Predictions of a model fitted to DFT for materials that may not exist (not calculations).

We ran ML-r2SCAN meta-GGA on Al2SnAuTi4 in P-6m2, No. 187 and found that its hyperbolic bandwidth is 0.00 eV. We ran ML-r2SCAN meta-GGA on Ba3AlIn2 in Cmmm and found that its hyperbolic bandwidth is 0.00 eV.